Estimated by a model fitted to DFT

[ML-HSE06] wurtzite AlN in P63mc, Cd_Al-H_i complex (remark: shallow levels aren't counted): transition level above valence band (0/-2) = 4.01 eV
[surrogate HSE06] monoclinic ZrO2, one Ge atom in place of a host Zr atom as a nearest neighbour of the Te-on-O substitution (remark: shallow levels aren't counted): transition level above valence band (+4/+2) = 1.26 eV
[surrogate HSE06] 4H-SiC, Nb_C-O_C complex (remark: shallow levels aren't counted): transition level above valence band (+1/0) = 2.54 eV
[ML-predicted HSE06] silicon, Pt on Si's site next to interstitial Ni (remark: shallow levels aren't counted): thermodynamic +1/0 level above the valence band = 0.25 eV
[surrogate HSE06] HfZrO4 in Pc, complex of Sr in place of one Zr atom and a missing Zr atom, an ordered alloy (remark: shallow levels aren't counted): ε(-4/-6) − E_V = 2.51 eV
[estimated HSE06] wurtzite GaN, Hf at a site normally held by Ga and a single Ga vacancy on neighbouring sites (remark: shallow levels aren't counted): transition level above valence band (+1/0) = 0.79 eV
[estimated HSE06] monoclinic HfO2, Ba atom occupying a Hf site paired with a Co interstitial (remark: shallow levels aren't counted): +3/+1 thermodynamic level (from VBM) = 0.81 eV
[ML-predicted HSE06] α-quartz SiO2, N interstitial beside C substituting for O (remark: shallow levels aren't counted): thermodynamic 0/-1 level above the valence band = 5.5 eV